A fitted model's guesses for materials that may not exist (not simulated directly):

ML-r²SCANh run on Ni2CuTa6O18 (space group Pnma) (remark: without LO-TO splitting) finished: highest zone-center phonon frequency = 938 cm⁻¹
ML-r²SCAN with HSE06 band edges run on Sr2Zn2O2SeS (space group P3m1), N on O's site, in the growth that favours it most (remark: further charges may be stable) finished: formation energy with Fermi level in mid gap = 2.98 eV
ML-r2SCAN run on ScMnPdSi2 (space group I-4m2) finished: plasma frequency = 2.88 eV
ML-r2SCAN run on Rh5NiMn2B2 (space group P4/mbm) finished: predicted band gap = 0.00 eV
ML-r²SCAN+rVV10 with HSE06 band edges run on Au(110)/1L HfS2 contact (remark: this method failed a lab check) finished: electron barrier = 0.29 eV
ML-r2SCAN run on Sc2Mg3O6 (space group I4/mmm) (remark: without LO-TO splitting) finished: highest zone-center phonon frequency = 709 cm⁻¹
ML-r²SCAN+rVV10 run on RbK2Br3 (space group P2/m) (remark: without LO-TO splitting) finished: highest zone-center phonon frequency = 144 cm⁻¹
ML-r2SCAN run on Bi3Co5Si2 (space group R-3m) finished: predicted band gap = 0.00 eV
ML-r2SCAN run on HfZn4N4 (space group I213) finished: electronic permittivity by r2SCAN = 7.21
ML-r²SCAN+rVV10 with HSE06 band edges run on Ti(0001) bonded to LaInO3(010) (orthorhombic perovskite type) finished: electron barrier = 0.93 eV
ML-r²SCAN with HSE06 band edges run on HfBaSi3O9 (space group P-6c2), scandium-for-hafnium substitution (ScHf) (remark: further charges may be stable) finished: transition level above valence band (0/-1) = 1.59 eV
ML-r²SCAN+rVV10 run on Li23Ti2ZnSb10As (space group Pc) finished: mean lattice thermal conductivity with one isotope of each element at 300 K by the Boltzmann equation in r2SCAN = 1.53 W/(m K)
ML-HSE06 run on ZrS3 (space group P21/m), gallium-for-sulfur substitution (GaS) (remark: further charges may be stable) finished: transition level above valence band (0/-1) = 1.52 eV
ML-r²SCAN, without spin-orbit coupling, over all directions run on Al4GeS4 (space group Pa-3) finished: mean electron effective mass = 0.66 electron masses
ML-HSE06 with spin–orbit coupling run on interface of Cd0.3125Zn0.6875Se with AlAs, coherently strained to (001)-oriented GaAs (remark: this method failed a lab check) finished: electron barrier from the first layer into the second = 0.45 eV
ML-r2SCAN run on CaY2Ag2Al7 (space group R-3m) finished: shear modulus = 59 GPa